* trigonal LaScTeO$_6$ (P$\bar{3}$1c, #163), (10$\bar{1}$2) face: ML-r2SCAN ionization potential (IP) 6.53 eV